These calculated values have been blurred a little, so none is exact.

Entry for a native N interstitial complexed with As incorporated on the N sublattice in hexagonal gallium nitride: approximate HSE (+/0) charge transition level below the CBM = about 1.57 eV.
Question: For Al vacancy in rhombohedral LaAlO3 (R-3c), what is the (0/3-) charge transition level below the CBM in approximate HSE? Answer: about 4.3 eV.
For a H interstitial complexed with Al incorporated on the Hf sublattice in orthorhombic hafnia (Pca21, no. 29), the approximate HSE (0/2-) charge transition level below the CBM is 1.6 eV.
Approximate HSE puts the (-/2-) charge transition level below the CBM for Y incorporated on the Ca sublattice complexed with Y incorporated on the Ca sublattice in cubic calcium fluoride (Fm-3m, no. 225) (remark: the host may rearrange around Y_Ca–Y_Ca(-1); the host may rearrange around Y_Ca–Y_Ca(-2)) at about 0.23 eV.
According to approximate HSE, the (+/0) charge transition level below the CBM for Mg incorporated on the In sublattice complexed with Hf incorporated on the In sublattice in bixbyite indium(III) oxide equals 1.98 eV.
Approximate HSE predicts the (2+/+) charge transition level below the CBM for a missing O atom in monoclinic zirconium dioxide (P21/c, no. 14) to be 1.7 eV.
The approximate HSE data give the (+/0) charge transition level below the CBM for Ga incorporated on the Zr sublattice complexed with F incorporated on the O sublattice in m-zirconium dioxide as about 5.0 eV.
Next is Ta incorporated on the Mo sublattice complexed with F incorporated on the S sublattice in 2H-molybdenum disulphide (P63/mmc, no. 194), where approximate HSE puts the (0/-) charge transition level below the CBM at 0.27 eV.
Within the approximate HSE approximation, the (-/3-) charge transition level below the CBM for a missing Y atom complexed with Ca incorporated on the Y sublattice in bixbyite yttria (remark: the host may rearrange around Ca_Y–v_Y(-1)) takes the value about 3.9 eV.
Approximate HSE (+/0) charge transition level below the CBM for a N interstitial complexed with a C interstitial in silicon-I (remark: at or just beyond a band edge in HSE06): about 1.06 eV.
As for La incorporated on the Al sublattice complexed with Hf incorporated on the Al sublattice in sapphire (aluminum oxide), the (+/0) charge transition level below the CBM with approximate HSE comes out at 1.14 eV.
The short answer is that the approximate HSE (5+/3+) charge transition level below the CBM for a H interstitial complexed with N incorporated on the O sublattice in cubic scandia (Ia-3, no. 206) (remark: N_O–H_i(+5) may not be converged) is 4.76 eV.
What does approximate PBE0 give for the (3+/2+) charge transition level below the CBM of W incorporated on the In sublattice in bixbyite indium(III) oxide (remark: at or just beyond a band edge in HSE06)? about -0.20 eV.
In this work, the (0/-) charge transition level below the CBM for a missing Al atom complexed with Si incorporated on the Al sublattice in zincblende aluminum arsenide (F-43m, no. 216) (remark: Si_Al–v_Al can rearrange into a lower defect) at the approximate HSE level is 0.95 eV.
Result for a silicon–nitrogen divacancy in β-silicon nitride, approximate HSE level, (-/3-) charge transition level below the CBM: 3.3 eV.
